{"compound": "amorphous Si49Ta43Zn8 oxide", "method": "ML-r2SCAN with HSE06's shift", "remark": "a learned potential made the glass; this method failed a lab check", "estimated Tauc gap [eV]": 5.09}
{"compound": "P63/mmc Mg(0001)/P-43m Cu3NbS4(100) interface, coincidence cell 2", "method": "ML-r2SCAN+rVV10", "remark": "this method failed a lab check", "work of separation [J/m²]": 0.85}
{"compound": "monoclinic Li15Co2Ni2", "space_group": "P21/c, monoclinic", "method": "ML-DFT-r2SCAN", "shear modulus [GPa]": 11.2}
{"compound": "monoclinic K4As2S5", "space_group": "Cm, monoclinic", "system": "(100) slab", "method": "ML-DFT-r2SCAN", "surface energy [J/m2]": 0.19}
{"compound": "Ag2RuBr2F4", "space_group": "Fm-3m", "method": "ML-r2SCAN+rVV10", "mean electron mass [m_e]": 14.8}
{"compound": "monoclinic Ge2Te3", "space_group": "Cm, monoclinic", "system": "temperature: 300", "method": "ML-r2SCAN+rVV10", "mean lattice thermal conductivity with one isotope of each element at 300 K by the Boltzmann equation in r2SCAN [W/(m K)]": 0.45}
{"compound": "hexagonal Er10Si6As5", "space_group": "P63/mmc, hexagonal", "system": "(0001) slab", "method": "ML-DFT-r2SCAN", "work function [eV]": 3.77}
{"compound": "ThMo2Si2", "space_group": "I4/mmm", "system": "(001) surface", "method": "ML-DFT-r2SCAN", "surface energy [J/m2]": 1.93}